Estimates, from a fitted model

For each compound: ML-estimated formation enthalpy [eV/atom]; ML-estimated volume modulus [GPa]; ML-estimated elastic modulus E [GPa]; ML-estimated melting temperature [kelvins]; ML-estimated thermal conductivity λ [W/m·K]
Fd-3m Cu0.54Zn0.46Cr2Se4 is -0.70, 78, 81, 1422, 2.42
Li0.7In1.3 is -0.24, 39, 39.3, 667, 47.3
SeO is -0.55, 19, 27.5, 496, 3.74
Ba2O is -1.90, 16, 15.7, 1210, 5.4
MoH2O4 is -1.53, 29, 41.7, 584, 2.44
P4/nmm YBrO is -3.31, 44, 67, 1635, 3.87
Ti5In3 is -0.25, 100, 113, 1608, 3.14
Ba3Y3In5W2O21 is -2.71, 140, 161, 1862, 1.48
KYCl4 is -2.52, 19, 22.0, 904, 1.40
SH8Se8 is -0.07, 12, 15.3, 353, 1.08
CuCo3 is 0.01, 170, 187, 1456, 107
K2SeO3 is -1.67, 25, 33.4, 935, 1.44
DyCu9As7O28 is -1.38, 66, 96, 1281, 3.15
NiPd3 is -0.04, 190, 165, 1603, 84
ClSeI is -0.17, 11, 15.7, 377, 0.81
Rb2NaLuBr6 is -2.10, 17, 22.3, 1013, 0.63
P42/ncm AuO is -0.02, 80, 59, 1018, 8.4
S4N4Cl2O is 0.18, 10, 13.9, 329, 1.81
K5Ca3PtBr13 is -1.88, 15, 21.2, 816, 0.59
ScI3 is -1.40, 14, 23.5, 1009, 1.24
Li8Pd21 is -0.29, 140, 116, 1363, 54
TaAl is -0.29, 180, 235, 2226, 26.1
Cu2MoO4 is -1.35, 69, 50, 1082, 1.43
Nb0.832B1.94P0.06 is -0.71, 290, 519, 3148, 67
Zr2V3Cr is -0.09, 140, 96, 1703, 10.4
Fe1.95Zn0.05S3 is -0.55, 73, 101, 1216, 4.32
Se5Ge3 is -0.33, 19, 30.4, 830, 2.36
Ba2Ce2S2O11 is -2.91, 73, 88, 1603, 2.14
K4Bi2O5 is -1.50, 28, 37.7, 992, 1.29
Co5NiS7 is -0.51, 110, 134, 1335, 5.3
PtGe3 is -0.24, 120, 120, 952, 11.6
Mn2Se is -0.42, 64, 79, 1370, 4.14